MnOs3(AsO4)4 (Pm)
functional: ML-r2SCAN+U
hole eff. mass: 2.15 m0

Cs1 Fr2 Sb1 (Fm-3m)
functional: ML-r2SCAN+rVV10
hole eff. mass: 0.82 m0

C5H6N2OS (P21/c)
functional: ML-r2SCAN+rVV10
hole eff. mass: 5.9 m0

C15H10N2O2S (P-1)
functional: ML-r2SCAN+rVV10
hole eff. mass: 7.4 m0

H7 K3 Os1 (Fmm2)
functional: ML-DFT (r2SCAN)
hole eff. mass: 24.6 m0

S4 Sc2 Sr1 (Pnma)
functional: ML-DFT (r2SCAN)
hole eff. mass: 0.78 m0

Am3 Er3 Ga2 Ni2 S14 (Cc)
functional: ML-r2SCAN+rVV10
hole eff. mass: 6.0 m0

Fr3 O2 Tl1 (C2/m)
functional: ML-r2SCAN+rVV10
hole eff. mass: 2.67 m0